Estimated by a model fitted to DFT

crystal	method	remark	work of separation [J/m²]
cubic HfW<sub>2</sub>(100)/hexagonal Dy(10-10) stack	ML-r²SCAN+rVV10	-	3.79
hexagonal LaCu<sub>2</sub>(0001)/hexagonal Li<sub>3</sub>As(10-10) stack	ML-r²SCAN+rVV10	this method failed a lab check: work of separation	1.27
Pb(111)/Al-terminated Nb<sub>2</sub>AlC(0001)	ML-r²SCAN+rVV10	this method has passed no lab check, and failed one on pairs that react	1.59
tetragonal Ir<sub>3</sub>Si(001)/body-centered cubic Mo(100) stack	ML-r²SCAN+rVV10	-	5.84
hexagonal Ti<sub>2</sub>AlC(0001)/palmierite-type Ba<sub>3</sub>P<sub>2</sub>O<sub>8</sub>(0001) stack	ML-r²SCAN+rVV10	this method failed a lab check: work of separation	0.44
L12 TmIn<sub>3</sub>(100)/cubic PtAl(100) stack	ML-r²SCAN+rVV10	-	2.37
Fm-3m Yb(100) on Cmcm HfGe2(021)	ML-r²SCAN+rVV10	-	2.27
rhombohedral PtTe(0001)/tetragonal YB<sub>4</sub>(100) stack	ML-r²SCAN+rVV10	-	1.65
cubic MgPd(110)/hexagonal Nb<sub>2</sub>GaC(0001) stack	ML-r²SCAN+rVV10	-	3.42
Pnma IrSi(011) on I41/amd Sn(110)	ML-r²SCAN+rVV10	-	1.83
Pm-3m SrTl(100) on Pnma CaZrO3(010)	ML-r²SCAN+rVV10	this method failed a lab check: work of separation	1.59
MgCu2-type NdPt<sub>2</sub>(111)/face-centered cubic Pd(100) stack	ML-r²SCAN+rVV10	-	3.99
P63/mmc Zr(0001) on Pm-3m SrTiO3(110)	ML-r²SCAN+rVV10	this method failed a lab check: work of separation	2.62
Ag(001) on PdSi(011) (MnP structure)	ML-r²SCAN+rVV10	this method has passed no lab check, and failed one on pairs that react	2.19
L12 Ni<sub>3</sub>Si(100)/rutile-type RuO<sub>2</sub>(100) stack	ML-r²SCAN+rVV10	-	2.96
rhombohedral AgScO<sub>2</sub>(0001)/tetragonal TmOI(001) stack	ML-r²SCAN+rVV10	-	0.58
tetragonal Nb<sub>4</sub>N<sub>5</sub>(100)/cubic InP(111)B stack	ML-r²SCAN+rVV10	this method failed a lab check: work of separation	1.92
W(110)/Ni<sub>2</sub>B(112)	ML-r²SCAN+rVV10	this method has passed no lab check, and failed one on pairs that react	5.1
hexagonal NiAs(10-10)/tetragonal CuBSe<sub>2</sub>(110) stack	ML-r²SCAN+rVV10	this method failed a lab check: work of separation	0.99
Ce(111)/CaSnO<sub>3</sub>(001)	ML-r²SCAN+rVV10	this method failed a lab check: a work of adhesion's change between two substrates	3.75
orthorhombic NiGe(101)/orthorhombic ScGe(001) stack	ML-r²SCAN+rVV10	-	2.37
cubic LiCl(100)/cubic Mg<sub>3</sub>NF<sub>3</sub>(100) stack	ML-r²SCAN+rVV10	-	0.53
B2 LiTl(110)/trigonal SiO<sub>2</sub>(01-11) stack	ML-r²SCAN+rVV10	this method failed a lab check: work of separation	1.64
hexagonal LaCu<sub>2</sub>(10-11)/tetragonal TiAl(101) stack	ML-r²SCAN+rVV10	-	2.52